# Machine-learning estimates for known or invented materials

ML-r²SCAN gives Ca6ZrSn2O12 in P-42m a shear modulus of 63 GPa.
ML-r²SCAN gives ScNbZr₄Si₄ in P4/m, No. 83 a plasma frequency of 2.72 eV.
ML-r2SCAN+rVV10 with HSE06 band edges predicts that lithium on the zinc site in MgZnSe₂ in R3m, No. 160 (optimal growth conditions for forming the defect) (remark: further charges may be stable) has a formation energy with Fermi level in mid gap of 0.12 eV.
ML-r2SCAN with HSE06 band edges predicts that Se vacancy in ZrTlInSe4 in P21/c (remark: further charges may be stable) has a transition level above valence band (0/-1) of 1.01 eV.
ML-r2SCAN+rVV10 with HSE06 band edges predicts that Ga (010)/BaF₂ (110) has an electron barrier of 3.64 eV.
ML-r2SCAN+rVV10 with HSE06 band edges gives tetragonal CoSn₂ (110) on an orthorhombic BaNb₂O₆ (001) substrate (remark: this method failed a lab check) an electron barrier of 0.58 eV.
ML-HSE06+SOC gives the junction between In₀.₆₂₅Al₀.₃₇₅As₀.₅₆₂₅P₀.₄₃₇₅ and Al₀.₃₁₂₅Ga₀.₆₈₇₅As₀.₅₆₂₅Sb₀.₄₃₇₅ grown on InP(001) (remark: this method failed a lab check) a hole barrier from the first layer into the second of -0.58 eV.
ML-r²SCAN gives Zn₃Ga₃Te₂Pd₂Au₃ in Cmmm, No. 65 a plasma frequency of 4.69 eV.
ML-r²SCAN gives Au and C on each other's sites in Zr4AuZnC2 in P-6m2 (charge: 0) an energy to exchange two nearby atoms of 2.18 eV.
ML-r2SCAN+rVV10 gives R3m GeTe(11-20) on P6/mmm YCu5(10-10) (remark: this method failed a lab check) a work of separation of 2.06 J/m².
ML-HSE06 with spin-orbit coupling where it matters, averaged at 300 K, over all directions predicts that MgBe₄Se₂Te₃ in C2, No. 5 has a mean hole mass in HSE06 of 0.51 mₑ.
ML-r2SCAN with HSE06's shift gives non-crystalline Se₀.₅₇Te₀.₄₃ (remark: a learned potential made the glass; this method failed a lab check) a predicted Tauc gap of 0.80 eV.